C4H16Cl4Br2O2Pb (P21/c) by ML-r2SCAN+rVV10 -> estimated change in band gap per unit volumetric strain 1.0 eV
F6 Na1 V1 (P-1, #2) by ML-r²SCAN -> estimated change in band gap per unit volumetric strain 0.0 eV
F2 H1 K1 Mg1 (P-3m1, #164) by ML-r2SCAN+rVV10 -> estimated change in band gap per unit volumetric strain -5.7 eV
Al1 As1 Hg1 Se1 (R3m, #160) by ML-r²SCAN -> estimated change in band gap per unit volumetric strain -4.4 eV
Co1 Nb1 O4 (C2/m, #12) by ML-r2SCAN+U -> estimated change in band gap per unit volumetric strain -0.7 eV
Mg1 O4 Ta1 (P-1, #2) by ML-r2SCAN+U -> estimated change in band gap per unit volumetric strain -0.6 eV
Cr1 Mg1 O6 Te1 (P312, #149) by ML-r²SCAN -> estimated change in band gap per unit volumetric strain 0.6 eV
DyAuGe (F-43m) by ML-r²SCAN (remark: 4f levels left out) -> estimated change in band gap per unit volumetric strain -2.9 eV
RbLi3Se2 (C2/m) by ML-r²SCAN -> estimated change in band gap per unit volumetric strain -3.7 eV
Nb1 O6 Sc1 Zn2 (R3, #146) by ML-r²SCAN -> estimated change in band gap per unit volumetric strain -0.4 eV
Sr3(AlO3)P (R3) by ML-r²SCAN -> estimated change in band gap per unit volumetric strain -4.4 eV
Mg1 O6 Ta2 (P321, #150) by ML-r²SCAN -> estimated change in band gap per unit volumetric strain -2.9 eV
Cu1 In1 O8 W2 (P3m1, #156) by ML-r²SCAN -> estimated change in band gap per unit volumetric strain 0.7 eV
O32 Pb1 Se7 Te8 (P1, #1) by ML-r²SCAN -> estimated change in band gap per unit volumetric strain 0.1 eV
ordered ZnTe0.875Se0.125 (F-43m, #216) by ML-r2SCAN+rVV10 -> estimated change in band gap per unit volumetric strain -3.7 eV
Cu1 S4 Y1 (P212121, #19) by ML-r2SCAN+rVV10 -> estimated change in band gap per unit volumetric strain 0.4 eV